Note: every value here is a machine-learned estimate of the named method's result; none was calculated or measured. Some random noise has been added.

We report the ML-predicted r2SCAN dopant segregation energy (positive if the dopant prefers the semiconductor interior to every interface site) for interstitial Ag located at the Si(001)/BaSi6 boundary (remark: an idealized interface) as about -2.2 eV.
Q: What is the ML-predicted r2SCAN+rVV10 interfacial work of separation for the Rh(111)/lithium niobate-structured LiNbO3(11-20) stack with Mg at 8.2 atoms per nm² between the layers (remark: this method failed a lab check: a work of adhesion's change between two substrates)? A: 1.8 J/m^2.
Q: What is the ML-predicted r2SCAN work of separation after relaxation for Cu(111) on MoSi-terminated A15-structured Mo3Si(001) with 5.3 O atoms per square nanometre between them (remark: not checked against measurements)? A: about 1.5 J/m^2.
Result for a vacant O site adjacent to Ba on the N site in sinoite (Si$_{2}$N$_{2}$O), ML-predicted HSE06 level, association energy for neutral pair from neutral constituents (positive = bound): 2.8 eV.
ML-predicted r2SCAN puts the dopant segregation energy (positive if the dopant prefers the semiconductor interior to every interface site) for As at a site normally held by Si at the interface of CrGe on Si(111) (remark: an idealized interface) at -0.8 eV.
Density functional theory with ML-predicted r2SCAN puts the segregation energy per atom (most stable interface position minus a position inside the semiconductor) for the Cl_i defect at the interface that Ge(110) forms with Lu3Si5 (remark: an idealized interface) at -4.2 eV.
The relaxed separation work for the Cu(111)/trigonal boria-structured B2O3(01-11) boundary decorated with 10.2 atoms/nm² of S (remark: not checked against measurements), according to ML-predicted r2SCAN, is 0.1 J/m^2.
When a vacancy decorated with four Sn on adjacent substitutional sites in Si after capturing interstitial B (remark: all defects neutral) is treated with ML-predicted HSE06, the interstitial-to-cluster binding energy is 4.43 eV.
Estimated incremental interstitial binding energy for interstitial Mn trapped by a dopant-vacancy complex of composition N2V in diamond-cubic Ge (Fd-3m) (remark: all defects neutral) (ML-predicted HSE06): 3.0 eV.
Using ML-predicted r2SCAN, we find that the interface segregation energy (referenced to the dopant inside the semiconductor, negative if the best interface site attracts it) for one Zr atom in an interstitial position at the junction of amorphous HfSiO4 and Si(001) (remark: an idealized interface; a learned potential made the glass) is 0.41 eV.
In the case of Ti on the Zn site next to interstitial Cu in B4 OZn, the complex binding energy for neutral pair from neutral constituents (positive = bound) from ML-predicted HSE06 is 0.1 eV.
The table lists the ML-predicted r2SCAN interface segregation energy (lowest-energy interface site minus semiconductor bulk site) for an extra F atom between lattice sites at the Ge(111) face beneath a layer of Nb (remark: an idealized interface) as -1.2 eV.
